Surrogate-model predictions

[ML-r2SCAN+rVV10] PbS (100) (Fm-3m) covered by Ni3P (110) (I-4) (remark: this method failed a lab check: work of separation): work of separation = 1.31 J/m²
[ML-r2SCAN+rVV10] LuPd (110) (Pm-3m) covered by Ir (110) (Fm-3m): work of separation = 4.7 J/m²
[ML-r2SCAN+rVV10] Pm-3n Nb3Sn(100) on I41/a SrZnF4(001) (remark: this method failed a lab check: work of separation): work of separation = 1.31 J/m²
[ML-r2SCAN+rVV10] MoSe2 (0001) (P63/mmc) covered by NiS (11-20) (R3m) (remark: this method failed a lab check: work of separation): work of separation = 0.39 J/m²
[ML-r2SCAN+rVV10] AuZn (111) (Pm-3m) covered by Be (0001) (P63/mmc): work of separation = 2.31 J/m²
[ML-r2SCAN+rVV10] Pm-3m LaAlO3(110) on Pnnm PtO2(100): work of separation = 3.19 J/m²
[ML-r2SCAN+rVV10] CuAu (110) (P4/mmm) covered by Ta2Se (001) (P4/nmm): work of separation = 0.91 J/m²
[ML-r2SCAN+rVV10] I4/mmm In(001) on Pm-3m YbHg(100): work of separation = 1.95 J/m²
[ML-r2SCAN+rVV10] MoB2 (10-14) (R-3m) covered by Pd (100) (Fm-3m): work of separation = 4.02 J/m²
[ML-r2SCAN+rVV10] CdTe (110) (F-43m) covered by LaMg (100) (Pm-3m) (remark: this method failed a lab check: work of separation): work of separation = 1.7 J/m²
[ML-r2SCAN+rVV10] Au (111) (Fm-3m) covered by LaRh2 (110) (Fd-3m): work of separation = 2.96 J/m²
[ML-r2SCAN+rVV10] Pm-3m LiTl(110) on Pnma Ni2Si(101): work of separation = 2.07 J/m²
[ML-r2SCAN+rVV10] Bi2In4S9 (100) (P21/m) covered by Ni2B (101) (I4/mcm) (remark: this method failed a lab check: work of separation): work of separation = 1.25 J/m²
[ML-r2SCAN+rVV10] TaP (001) (I41md) covered by IrO2 (101) (P42/mnm): work of separation = 5.6 J/m²
[ML-r2SCAN+rVV10] Pa (101) (I4/mmm) covered by Mo3Ga (100) (Pm-3n): work of separation = 4.62 J/m²
[ML-r2SCAN+rVV10] RbCaF3 (100) (Pm-3m) covered by SrPd5 (10-10) (P6/mmm) (remark: this method failed a lab check: work of separation): work of separation = 0.7 J/m²